Estimated by a model fitted to DFT

Task: estimate the ML-estimated HSE06 result for Si on B's site next to Zr on B's site in zinc-blende BAs.
Answer: binding energy (Fermi level at mid-gap) -0.38 eV

Task: estimate the ML-HSE06 result for lanthanum substituting for gallium paired with yttrium substituting for gallium in zinc-blende GaAs.
Answer: Fermi-level-dependent binding energy at mid-gap -0.06 eV

Task: estimate the ML-estimated HSE06 result for interstitial vanadium paired with interstitial Mn in c-Si.
Answer: E$_{bind}$ (energy released on pairing) for n-type limit, E$_{F}$ = E$_{c}$ 1.29 eV

Task: estimate the ML-estimated HSE06 result for Zr substituting for Ti as a nearest neighbour of the Mg-on-Ti substitution in rutile TiO2.
Answer: neutral-state association energy 0.05 eV

Q: What does ML-HSE06 give for silver at a zirconium site paired with selenium at an oxygen site in HfZrO4 (space group Pc) (an ordered alloy)?
A: The charge-conserving binding energy for Ag_Zr(-1) + Se_O(+4) → Ag_Zr–Se_O(+3) is 3.35 eV.

Task: estimate the surrogate HSE06 result for the W_Ga-F_i complex in crystalline InGaZnO4, with Ga and Zn ordered in rows.
Answer: binding energy (Fermi level at mid-gap) 1.32 eV

Task: estimate the ML-predicted HSE06 result for substitutional P on the Ga site in the first coordination shell of Cl on the N sublattice in wurtzite GaN.
Answer: association energy for Cl_N(0) + P_Ga(0) → Cl_N–P_Ga(0) 1.28 eV

Q: What does estimated HSE06 give for the Ge_O-C_i pair in rutile GeO2?
A: The Fermi-level-dependent binding energy at the valence band's top is -4.87 eV.

Q: What does ML-estimated HSE06 give for Si on O's site next to interstitial O in quartz (SiO2) (space group P3221)?
A: The binding energy (positive if they attract) (Si_O(+2) + O_i(0) → Si_O–O_i(+2)) is 5.69 eV.

Q: What does ML-HSE06 give for the Mg_Sn-Ta_Sn pair in rutile SnO2?
A: The pair binding energy for a Fermi level at mid-gap is 1.31 eV.

Q: What does estimated HSE06 give for zinc on the oxygen site next to a cobalt interstitial in wurtzite ZnO?
A: The neutral-state association energy is 0.86 eV.

Q: What does ML-estimated HSE06 give for an extra Li atom between lattice sites and interstitial K side by side in c-In2O3?
A: The binding energy in the neutral charge state is -0.19 eV.

Q: What does surrogate HSE06 give for the Ca_Zr-Mg_Zr pair in monoclinic ZrO2?
A: The binding energy when E_F lies at mid-gap is -0.58 eV.

Task: estimate the ML-predicted HSE06 result for the Fe_Al-Li_i pair in wurtzite AlN.
Answer: neutral-state association energy 3.28 eV

Q: What does ML-predicted HSE06 give for a complex of the Mg-on-C substitution and an extra F atom between lattice sites at nearest-neighbour separation in 4H-SiC (space group P63mc)?
A: The binding energy (positive if they attract) (Mg_C(+2) + F_i(+1) → Mg_C–F_i(+3)) is 1.9 eV.

Task: estimate the ML-predicted HSE06 result for the first-neighbour pair formed by O at an interstitial site and Ta occupying one Ga site in zinc-blende GaSb (space group F-43m).
Answer: binding energy of the neutral pair 0.24 eV

Task: estimate the ML-predicted HSE06 result for Se substituting for O in the first coordination shell of the Sr-on-Y substitution in cubic Y2O3.
Answer: binding energy at E_F = mid-gap 0.16 eV

Task: estimate the ML-HSE06 result for the Na_Ga-Cr_i pair in beta-Ga2O3 (space group C2/m).
Answer: binding energy (positive if they attract) (Fermi level at mid-gap) 2.4 eV

Q: What does ML-HSE06 give for a single C atom replacing O paired with B at a site normally held by Hf at nearest-neighbour distance in polar orthorhombic HfO2?
A: The Fermi-level-dependent binding energy at mid-gap is 3.92 eV.

Q: What does ML-predicted HSE06 give for the Fe_Cu substitutional defect and La at a site normally held by Cu on neighbouring sites in Cu2O (space group Pn-3m)?
A: The binding energy of the +1 complex is 0.61 eV.

Q: What does ML-predicted HSE06 give for Hf on the In site beside Ge in place of one Ga atom in CuAu-I ordered InGaAs2 (an ordered alloy)?
A: The binding energy when E_F lies at mid-gap is -0.26 eV.

Task: estimate the ML-HSE06 result for a complex of Ga replacing a Ge atom and a Te atom occupying a Ge site in germanium.
Answer: association energy for Ga_Ge(-1) + Te_Ge(+2) → Ga_Ge–Te_Ge(+1) 0.83 eV

Task: estimate the estimated HSE06 result for a Cl atom occupying a S site paired with a N atom occupying a S site in zinc-blende ZnS.
Answer: neutral-state association energy 3.64 eV

Task: estimate the estimated HSE06 result for interstitial K next to interstitial K in h-BN (space group P63/mmc).
Answer: binding energy (positive if they attract) (between neutral defects) 2.5 eV

Q: What does ML-estimated HSE06 give for a nickel atom occupying a germanium site beside a nickel atom occupying a germanium site in zinc-blende SiGe (space group F-43m) (an ordered alloy)?
A: The pair binding energy (Ni_Ge(-1) + Ni_Ge(-1) → Ni_Ge–Ni_Ge(-2)) is 0.26 eV.

Task: estimate the ML-estimated HSE06 result for one Ni atom in an interstitial position in the first coordination shell of Hf at a site normally held by Sc in cubic Sc2O3 (space group Ia-3).
Answer: binding energy (positive if they attract) (Hf_Sc(-1) + Ni_i(0) → Hf_Sc–Ni_i(-1)) 0.67 eV

Q: What does surrogate HSE06 give for a nearest-neighbor pair of a H_i interstitial and Sn at a Mg site in MgO (space group Fm-3m)?
A: The binding energy for E_F pinned at mid-gap is -0.87 eV.

Task: estimate the ML-predicted HSE06 result for the Cl_O-K_Al pair in α-Al2O3.
Answer: binding energy of the +3 complex 0.48 eV

Q: What does surrogate HSE06 give for the 1NN complex of a single Cl interstitial with an interstitial Na atom in C (space group Fd-3m)?
A: The binding energy for Cl_i(-1) + Na_i(+1) → Cl_i–Na_i(0) is 2.26 eV.

Task: estimate the estimated HSE06 result for Be in place of one Ti atom beside Ba replacing a Ti atom in tetragonal SrTiO3.
Answer: binding energy of the 0 complex 1.53 eV

Q: What does ML-predicted HSE06 give for S on As's site next to interstitial Na in zinc-blende AlAs (space group F-43m)?
A: The binding energy of the +2 complex is -0.46 eV.

Task: estimate the ML-HSE06 result for the Fe_i-H_i pair in bulk 2H-MoS2.
Answer: binding energy (positive if they attract) (Fe_i(+1) + H_i(0) → Fe_i–H_i(+1)) 1.14 eV